Estimates from a network trained on simulations for known or invented materials (not calculations):

the cesium rubidium protactinium telluride CsRbPa2Te6 (Fm-3m, #225) was studied in ML-r2SCAN+rVV10, where its compression modulus equals 42 GPa.

Ba6Rh7Al16 intermetallic (Fm-3m, #225) was studied in ML-r2SCAN+rVV10, where its shear modulus G equals 43 GPa.

amorphous Co62B38 was studied in ML-r2SCAN (remark: a learned potential made the glass), where its density (d) equals 7.8 g/cm³.

F on O's site in ZnSe2O5 (Pbcn) was studied in ML-r2SCAN with HSE06 band edges (remark: further charges may be stable), where its (+1/0) CTL above the VBM equals 2.4 eV.

Within ML-r2SCAN+rVV10, SrEu2Sb2Br4Cl3 (C2/m, #12) is found to have an E_form of -2.0 eV/atom.

the manganese chromium gallium oxide Mn3Cr5Ga2O10 (P2_1/c, #14) was studied in ML-r2SCAN+D4, where its predicted band gap equals 0.2 eV.

Within ML-r2SCAN, Rh3VCa4 intermetallic (P-43m, #215) is found to have an intraband plasma frequency of 2.3 eV.

the magnesium zinc platinum oxide Mg14ZnPtO16 (Pmmm, #47) was studied in ML-r2SCAN+U, where its compression modulus equals 167 GPa.

Mg5V3Ge3MoO14 (P-1) was studied in ML-r2SCAN+U, where its electron effective mass m* equals 2.4 mₑ.

amorphous Sn67Zn28Co5 oxide was studied in ML-r2SCAN (remark: a learned potential made the glass), where its static dielectric constant ε_0 equals 15.

Within ML-r2SCAN+rVV10, amorphous La33P4.2Al1.1O61.7 (remark: a learned potential made the glass) is found to have a density (d) of 5.9 g/cm³.

amorphous SiO2/HfO2 with a dipole layer of Ce oxide (10.9×10¹⁴ cations/cm²) was studied in ML-r2SCAN (remark: a learned potential made the glass; this method failed a lab check; the HfO2 is largely crystalline), where its shift in threshold voltage equals -0.49 V.

Rb3KAs2O5 (Cm) was studied in ML-r2SCAN, where its m_h* equals 4 mₑ.

F on Te's site in Cu3VTe4 (P-43m) was studied in ML-r2SCAN+rVV10 with HSE06 band edges (remark: further charges may be stable), where its (+1/0) CTL above the VBM equals 0.3 eV.

Zr3ZnIn2Ni3PdPt (P2/m, #10) was studied in ML-r2SCAN, where its predicted band gap equals 0.0 eV.

Co4SiGe2Sb6Se3 (P2/c, #13) was studied in ML-r2SCAN, where its m_h* equals 0.5 mₑ.